Estimated by a model fitted to DFT

1. 4H-carborundum, Ge dopant on a Si site complexed with a H dopant on a C site: ML-predicted HSE06 binding energy (positive if they attract) (Ge_Si(0) + H_C(-2) → Ge_Si–H_C(-2)) 0.38 eV
2. wurtzite ZnO in P63mc, Be on Zn's site next to a vacancy of Zn: ML-predicted HSE06 binding energy (positive if they attract) (Be_Zn(0) + v_Zn(+1) → Be_Zn–v_Zn(+1)) 0.5 eV
3. aluminum(III) oxide in C2/m, No. 12, migration of the Ta interstitial, θ-phase, +1 charge state: surrogate r2SCAN migration barrier 1.05 eV
4. 2H-MoS2 in P63/mmc, C on S's site next to Te on S's site: ML-predicted HSE06 binding energy (positive if they attract) (Fermi level at the valence band's top) 0.37 eV
5. diamond cubic Si in Fd-3m, interstitial Cl next to interstitial Na: ML-HSE06 (remark: shallow levels aren't counted) transition level above valence band (+1/0) 0.86 eV
6. titanium(IV) oxide in P42/mnm, No. 136, diffusion of O-site F via O vacancies, rutile, +3 charge state: estimated r2SCAN migration barrier 1.03 eV
7. indium gallium zinc oxide in P2/m, No. 10, Sr dopant on a Zn site complexed with a Ta dopant on an In site, alloy with ordered site occupancy: ML-estimated HSE06 binding energy (positive if they attract) (Fermi level at the conduction band's bottom) 0.14 eV
8. monoclinic zirconium(IV) oxide, Al dopant on a Zr site complexed with a Zn dopant on a Zr site: ML-HSE06 binding energy (positive if they attract) (between neutral defects) 1.29 eV
9. m-hafnium(IV) oxide, N dopant on an O site complexed with a Sn dopant on a Hf site: surrogate HSE06 (remark: shallow levels aren't counted) transition level below conduction band (+2/-1) 3.95 eV
10. wurtzite aluminium nitride, Ba dopant on an Al site complexed with a Li dopant on an Al site: surrogate HSE06 binding energy (positive if they attract) (Ba_Al(0) + Li_Al(0) → Ba_Al–Li_Al(0)) 1.98 eV
11. ceria (CeO2) in Fm-3m, vacancy of O next to interstitial N: estimated HSE06 binding energy (positive if they attract) (v_O(+2) + N_i(+1) → v_O–N_i(+3)) 0.59 eV
12. carbon in Fd-3m, No. 227, diffusion of C-site O via C vacancies, diamond-cubic, neutral: surrogate r2SCAN migration barrier 6.55 eV
13. alpha-gallium mononitride, P dopant on a N site complexed with interstitial Na: ML-estimated HSE06 binding energy (positive if they attract) (between neutral defects) 0.22 eV
14. quartz (silicon(IV) oxide) in P3221, No. 154, P dopant on an O site complexed with a Sc dopant on a Si site: surrogate HSE06 (remark: shallow levels aren't counted) transition level above valence band (-1/-2) 5.44 eV
15. MgO in Fm-3m, Ge on Mg's site next to Se on O's site: ML-HSE06 (remark: shallow levels aren't counted) transition level above valence band (-1/-2) 6.02 eV
16. monoclinic gallium sesquioxide, Sn dopant on a Ga site complexed with interstitial N: ML-predicted HSE06 binding energy (positive if they attract) (Sn_Ga(+1) + N_i(+2) → Sn_Ga–N_i(+3)) -1.06 eV
17. zinc-blende SiGe, Bi dopant on a Si site complexed with a Sb dopant on a Si site, alloy with ordered site occupancy: ML-predicted HSE06 binding energy (positive if they attract) (between neutral defects) 0.34 eV
18. hafnium zirconate in Pc, No. 7, Al dopant on a Zr site complexed with a W dopant on a Hf site, alloy with ordered site occupancy: estimated HSE06 (remark: shallow levels aren't counted) transition level above valence band (+2/+1) 0.68 eV
19. zircon (ZrSiO4), F dopant on an O site complexed with a Na dopant on a Si site: ML-estimated HSE06 (remark: shallow levels aren't counted) transition level above valence band (+1/0) 1.19 eV
20. zinc-blende GaP in F-43m, Be on Ga's site next to N on P's site: surrogate HSE06 binding energy (positive if they attract) (Be_Ga(-1) + N_P(0) → Be_Ga–N_P(-1)) 0.06 eV
21. zinc-blende gallium monoarsenide, Sb dopant on a Ga site complexed with a Si dopant on an As site: surrogate HSE06 binding energy (positive if they attract) (Fermi level at mid-gap) 0.92 eV
22. hexagonal boron nitride, In dopant on a B site complexed with interstitial K: ML-HSE06 binding energy (positive if they attract) (Fermi level at mid-gap) 0.66 eV
23. columbium in Im-3m, No. 229, diffusion of Nb-site S via Nb vacancies, bcc: surrogate r2SCAN migration barrier 1.06 eV
24. cubic Sc2O3 in Ia-3, Zn on Sc's site next to interstitial Cu: ML-predicted HSE06 binding energy (positive if they attract) (Zn_Sc(-1) + Cu_i(-1) → Zn_Sc–Cu_i(-2)) 0.78 eV
25. ZB indium monophosphide, interstitial Cl complexed with interstitial Cl: estimated HSE06 binding energy (positive if they attract) (between neutral defects) 1.21 eV
26. cassiterite (tin(IV) oxide), S dopant on an O site complexed with interstitial Cl: estimated HSE06 (remark: shallow levels aren't counted) transition level above valence band (+3/+1) 1.04 eV
27. wurtzite beryllium monoxide in P63mc, No. 186, Mg dopant on a Be site complexed with a Zn dopant on a Be site: ML-predicted HSE06 binding energy (positive if they attract) (Mg_Be(0) + Zn_Be(-2) → Mg_Be–Zn_Be(-2)) 0.57 eV
28. InGaAs2 in P-4m2, Pt migration by the interstitial mechanism, ordered zinc-blende, charge 0: estimated r2SCAN migration barrier 0.63 eV
29. 2H-WSe2 in P63/mmc, Ti on W's site next to a vacancy of W: ML-predicted HSE06 binding energy (positive if they attract) (between neutral defects) 0.89 eV
30. sphalerite zinc monoselenide, Mo dopant on a Zn site complexed with a Ti dopant on a Zn site: ML-estimated HSE06 binding energy (positive if they attract) (Mo_Zn(0) + Ti_Zn(0) → Mo_Zn–Ti_Zn(0)) 0.27 eV